# A fitted model's guesses for real and hypothetical materials (not simulated directly)

TiPd (Pmma), Pd and Ti on each other's sites, charge: 0 | ML-DFT-r2SCAN | total energy change on exchanging the positions of two nearby atoms: 0.90 eV